Surrogate-model predictions for known or invented materials

When the (100) Mn6LaTe8 surface (Fm-3m) is calculated with ML-RPBE, the N adsorption energy (RPBE) is 1.2 eV.

We ran ML-r2SCAN+rVV10 on a film of ErSb(100) on monoclinic Ga2O3(100) (remark: this method failed a lab check) and found that its work of separation per unit area is 0.7 J/m².

We ran ML-r2SCAN+rVV10 on ML MoSi2N4 in contact with Cd(10-10) and found that its work per unit area to rigidly separate the interface is 0.3 J/m².

When Cd5Be5Se2S8 (P4_2/mcm) is calculated with ML-r2SCAN+rVV10, the G-modulus is 28 GPa.

When Sr3P4 (Fdd2) is calculated with ML-r2SCAN and r2SCAN+rVV10, the high-frequency dielectric constant ε∞ is 8.

When the Si0.625Ge0.25Sn0.125/Ge heterojunction on Si(001) is calculated with ML-HSE06 with spin–orbit coupling (remark: this method failed a lab check), the conduction band step from Si0.625Ge0.25Sn0.125 to Ge is 0.3 eV.

When ZnCo3Ga2 (P-31m) is calculated with ML-DFT-r2SCAN, the estimated electronic band gap is 0.0 eV.

When Zn3PtRh2Y3 (P-62m) is calculated with ML-DFT-r2SCAN, the room-temperature resistivity is 39 μΩ·cm.

We ran ML-r2SCAN+U on Fe4Gd3AcO12 (Pccm) and found that its B0 is 181 GPa.

When the Fe_i defect in ordered Mg0.5Hg0.5O (I-42d) (at the allowed chemical potentials that minimize its formation energy) is calculated with ML-r2SCAN+rVV10 with HSE06 band edges (remark: further charges may be stable), the ΔHf (EF = E_VBM + Eg/2) is 0.9 eV.

We ran ML-DFT-r2SCAN on amorphous Ti–Na–Si (43 at.% Ti, 14 at.% Na and 43 at.% Si) (remark: a learned potential made the glass) and found that its gravimetric density is 3.4 g/cm^3.

We ran ML-r2SCAN with hybrid band edges on the amorphous La0.7Hf0.3O1.41N0.16–Si interface (remark: a learned potential made the glass; this method failed a lab check) and found that its electron tunneling barrier is 1.6 eV.